These calculated values have been blurred a little, so none is exact

4H-SiC (P63mc), extra O atom between lattice sites with the Sc_Si substitutional defect as its nearest neighbour / approximate HSE06 / pair binding energy (Sc_Si(-1) + O_i(0) → Sc_Si–O_i(-1)): 0.94 eV